1. Pb₂As₃O₆F [R3̄], at 300 K: ML-r²SCAN isotopically pure lattice thermal conductivity 0.9 W/(m K)
2. B₃SiCN₃ [Pmn2₁], temperature: 300: ML-r²SCAN mean lattice thermal conductivity with one isotope of each element at 300 K by the Boltzmann equation in r2SCAN 269 W/(m K)
3. KThF₅ [C2/c], at 300 K: ML-r²SCAN isotopically pure lattice thermal conductivity 1.4 W/(m K)
4. LiBe₂IrS₄ [P1̄], temperature: 300: ML-r²SCAN mean lattice thermal conductivity with one isotope of each element at 300 K by the Boltzmann equation in r2SCAN 14 W/(m K)
5. Nd2ScInO6 [P31m], at 300 K: ML-r²SCAN isotopically pure lattice thermal conductivity 5 W/(m K)
6. Rb₃SbTe₄ [Pnma], temperature: 300: ML-r2SCAN+rVV10 mean lattice thermal conductivity with one isotope of each element at 300 K by the Boltzmann equation in r2SCAN 0.26 W/(m K)
7. AgZn₂GaSe₄ [Cmme]: ML-r²SCAN mean lattice thermal conductivity with one isotope of each element at 300 K by the Boltzmann equation in r2SCAN 2.2 W/(m K)
8. Ca₆Zr₂Te₅S₈ [I4/m]: ML-r²SCAN mean lattice thermal conductivity with one isotope of each element at 300 K by the Boltzmann equation in r2SCAN 1.8 W/(m K)
9. Ti3Cd2Cu4Sn5S17 [P21/m], temperature: 300: ML-r²SCAN mean lattice thermal conductivity with one isotope of each element at 300 K by the Boltzmann equation in r2SCAN 0.7 W/(m K)
10. RbSi₂As₃ [C2/c], temperature: 300: ML-r²SCAN mean lattice thermal conductivity with one isotope of each element at 300 K by the Boltzmann equation in r2SCAN 1.7 W/(m K)
11. Sr3Sc2ZnTe2O13 [C2/m], at 300 K: ML-r²SCAN isotopically pure lattice thermal conductivity 2.7 W/(m K)
12. YGeCl₇ [P2₁/c], at 300 K: ML-r²SCAN isotopically pure lattice thermal conductivity 0.4 W/(m K)
13. Fr₆YPSe₁₀ [P1], at 300 K: ML-r2SCAN+rVV10 isotopically pure lattice thermal conductivity 0.25 W/(m K)
14. Li₂CeSc₂Se₆ [C2/m]: ML-r2SCAN+rVV10 mean lattice thermal conductivity with one isotope of each element at 300 K by the Boltzmann equation in r2SCAN 2.2 W/(m K)
15. Pb5FeSn6O18 [P-1], at 300 K: ML-r2SCAN+U isotopically pure lattice thermal conductivity 1.9 W/(m K)
16. BaWSe4 [R3m], at 300 K: ML-r²SCAN isotopically pure lattice thermal conductivity 0.5 W/(m K)
17. RaSr₃Sm₂H₁₄ [R32], at 300 K: ML-r²SCAN isotopically pure lattice thermal conductivity 5 W/(m K)
18. PuPoO₄ [I4₁/amd], at 300 K: ML-r2SCAN+U isotopically pure lattice thermal conductivity 3 W/(m K)
19. GeBO₃ [Cm], at 300 K: ML-r²SCAN isotopically pure lattice thermal conductivity 4 W/(m K)
20. Na₄UMo₄O₁₆ [I4₁/a], at 300 K: ML-r2SCAN+U isotopically pure lattice thermal conductivity 1.1 W/(m K)
21. BaNiO₂ [Cmcm], at 300 K: ML-r²SCAN isotopically pure lattice thermal conductivity 6 W/(m K)
22. RbSn [I4₁/acd], temperature: 300: ML-r2SCAN+rVV10 mean lattice thermal conductivity with one isotope of each element at 300 K by the Boltzmann equation in r2SCAN 0.31 W/(m K)
23. MgSi₂Se₅ [P4₃32]: ML-r2SCAN+rVV10 mean lattice thermal conductivity with one isotope of each element at 300 K by the Boltzmann equation in r2SCAN 1.6 W/(m K)
24. Ra₃Al₂Bi₄O₁₃ [C2/m], at 300 K: ML-r²SCAN isotopically pure lattice thermal conductivity 1.5 W/(m K)
25. FeYUO6 [P-31c], at 300 K: ML-r2SCAN+U isotopically pure lattice thermal conductivity 5 W/(m K)
26. Cu₂CdGeO₄ [Pmn2₁]: ML-r²SCAN mean lattice thermal conductivity with one isotope of each element at 300 K by the Boltzmann equation in r2SCAN 2.7 W/(m K)
27. CeMg₂Cu₂Si₂AgTe₈ [Pc], temperature: 300: ML-r2SCAN+rVV10 mean lattice thermal conductivity with one isotope of each element at 300 K by the Boltzmann equation in r2SCAN 0.6 W/(m K)
28. TbAl3(BO3)4 [R32], at 300 K: ML-r²SCAN isotopically pure lattice thermal conductivity 10 W/(m K)
29. AmAl₃O₆ [C2/m], temperature: 300: ML-r²SCAN mean lattice thermal conductivity with one isotope of each element at 300 K by the Boltzmann equation in r2SCAN 11 W/(m K)
30. Pd₃GeO₈ [Cm]: ML-r²SCAN mean lattice thermal conductivity with one isotope of each element at 300 K by the Boltzmann equation in r2SCAN 36 W/(m K)
31. CaMgS2 [Cmcm], temperature: 300: ML-r²SCAN mean lattice thermal conductivity with one isotope of each element at 300 K by the Boltzmann equation in r2SCAN 6 W/(m K)
32. NaNdSrO₃ [C2/m]: ML-r²SCAN mean lattice thermal conductivity with one isotope of each element at 300 K by the Boltzmann equation in r2SCAN 4 W/(m K)